compound & space group & system & method & remark & result \\
\hline
Sc4Sb3S & Cmmm & neutral S vacancy, S-rich & ML-DFT-r2SCAN & - & energy of formation 4.8 eV \\
β-Ga$_{1.25}$Al$_{0.75}$O$_{3}$/β-AlGaO$_{3}$ heterostructure, pseudomorphic on β-Al$_{0.25}$In$_{0.25}$Ga$_{1.5}$O$_{3}$(001) & - & - & an ML model of a dielectric-dependent hybrid + spin-orbit coupling & this method failed a lab check & electron barrier from β-Al$_{0.75}$Ga$_{1.25}$O$_{3}$ into β-AlGaO$_{3}$ 0.3 eV \\
Ni$_{3}$Se$_{4}$ & Fd$\bar{3}$m, no. 227 & - & ML-DFT-r2SCAN & - & free-carrier plasma frequency 3.2 eV \\
Hf$_{9}$Zr$_{3}$N$_{16}$ & Pbcm, no. 57 & neutral missing N atom (v$_{N}$), nitrogen-rich environment & ML-DFT-r2SCAN & - & energy of formation 1.7 eV \\
Mg$_{2}$PbS$_{4}$ & Cmmm, no. 65 & neutral missing S atom (v$_{S}$), sulfur-rich environment & ML-DFT-r2SCAN & - & energy of formation 1.0 eV \\
TcN & Fm$\bar{3}$m, no. 225 & N–Tc exchange defect, charge: 0 & ML-DFT-r2SCAN & - & energy cost of swapping two nearby atoms 7.2 eV \\
Hf$_{7}$Si$_{7}$Sn$_{8}$Sb$_{2}$ & Cmm2, no. 35 & - & ML-DFT-PBEsol & - & shear modulus 71 GPa \\
LaAg$_{3}$Sb$_{2}$ & I4/mmm, no. 139 & - & ML-r²SCAN+rVV10 & - & estimated E$_{gap}$ 0.0 eV \\
Y₂RaF₈ & C2/m & - & ML-DFT-r2SCAN & - & r2SCAN-calculated ε$_{inf}$ 2.5 \\
NaGaW2O8 & C2/m & - & ML-DFT-r2SCAN & without LO-TO splitting & highest Γ-point phonon frequency 992 cm^-1 \\
Ho$_{4}$P$_{3}$Si & Pmm2, no. 25 & neutral missing Si atom (v$_{Si}$), silicon-rich environment & ML-DFT-r2SCAN & - & energy of formation 2.4 eV \\
SrCeCu$_{2}$O$_{4}$ & P2/m, no. 10 & - & ML-r²SCAN+U & - & estimated E$_{gap}$ 1.5 eV \\
YReIn$_{6}$ & P4/mmm, no. 123 & - & ML-DFT-r2SCAN & - & free-carrier plasma frequency 3.6 eV \\
In (110) [I4/mmm]/SrIn$_{2}$O$_{4}$ (001) [Pnma] interface & - & - & ML-r²SCAN+rVV10 & this method failed a lab check & work of separation per unit area 1.0 J/m^2 \\
Sr4N2HCl & R-3m & at 300 K & ML-DFT-r2SCAN & - & isotopically pure lattice thermal conductivity 4 W/(m·K) \\
SnO$_{2}$ (101) [P4$_{2}$/mnm] covered by Lu$_{2}$O$_{3}$ (110) [Ia$\bar{3}$] & - & - & ML-r²SCAN+rVV10 with HSE06 band edges & - & hole barrier from Lu$_{2}$O$_{3}$ into SnO$_{2}$ 0.5 eV \\
glassy S$_{42}$Ge$_{25}$Te$_{21}$As$_{7}$Ga$_{5}$ & - & - & ML-DFT-HSE06 & a learned potential made the glass & estimated E$_{g}$ (without band tails) 1.9 eV \\
AsScO$_{3}$ & Pnma, no. 62 & (210) face & ML-DFT-r2SCAN & - & surface energy per unit area 0.5 J/m^2 \\
RbNaTeBr$_{6}$ & P312, no. 149 & - & ML-r²SCAN+rVV10 & - & CBM effective mass 1.9 m_e \\
CuTe$_{6}$Cl$_{2}$ & P$\bar{1}$, no. 2 & (111) face & ML-DFT-r2SCAN & - & E$_{ad}$ of S using r²SCAN 0.5 eV \\
KAgO (110) [I4/mmm] covered by Ge$_{2}$As$_{2}$Te$_{5}$ (0001) [P$\bar{3}$m1] & - & - & ML-r²SCAN+rVV10 with HSE06 band edges & - & hole barrier from Ge$_{2}$As$_{2}$Te$_{5}$ into KAgO 0.5 eV \\
gamma-chlorpropamide (C$_{10}$H$_{13}$ClN$_{2}$O$_{3}$S) & - & missing O atom (v$_{O}$) & ML-DFT-HSE06 & further charges may be stable & trap level E$_{t}$ − E$_{v}$ (1+/0) 0.3 eV \\
Mg$_{4}$FeCuSeS$_{5}$ & P2/c, no. 13 & - & ML-r²SCANh & - & estimated E$_{gap}$ 1.1 eV \\
ZnBeSiO$_{4}$ & R$\bar{3}$, no. 148 & - & ML-DFT-r2SCAN & - & formation energy -2.6 eV/atom \\
glassy Te$_{37}$As$_{33}$Se$_{16}$Bi$_{14}$ & - & - & ML-r²SCAN+rVV10 & a learned potential made the glass & mass density 5.5 g cm⁻³ \\
glassy SiO$_{2}$-Y$_{2}$O$_{3}$-SrO (molar ratio 70.5:13.6:15.9) & - & - & ML-r²SCAN with HSE06's shift & a learned potential made the glass; this method failed a lab check & estimated optical band gap E$_{g}$ from the Tauc plot 6.5 eV \\
SrAcScHfO$_{6}$ & Pc, no. 7 & - & ML-DFT-r2SCAN & - & static dielectric constant 29 \\
Ca$_{3}$Zn$_{3}$Ge & Cmcm, no. 63 & v$_{Ca}$ migration, path: the easiest & ML-r²SCAN on a learned potential's paths & - & migration energy 0.6 eV \\
In$_{0.3125}$Al$_{0.6875}$As$_{0.375}$Sb$_{0.625}$/Ga$_{0.3125}$In$_{0.6875}$As heterostructure, pseudomorphic on AlSb(001) & - & - & ML-HSE06 + spin-orbit coupling & this method failed a lab check & hole barrier from In$_{0.3125}$Al$_{0.6875}$As$_{0.375}$Sb$_{0.625}$ into In$_{0.6875}$Ga$_{0.3125}$As 0.0 eV \\
MgSe & Pnma, no. 62 & missing Se atom (v$_{Se}$) & ML-r²SCAN with HSE06 band edges & further charges may be stable & trap level E$_{t}$ − E$_{v}$ (1+/0) 2.0 eV \\
glassy SiO$_{2}$-CaO-Al$_{2}$O$_{3}$ (molar ratio 52.2:39.1:8.7) & - & - & ML-r²SCAN+rVV10 & a learned potential made the glass & formation energy -3.2 eV/atom \\
CaMgHg6S8 & I41/amd & - & ML-DFT-r2SCAN & - & compression modulus 55 GPa \\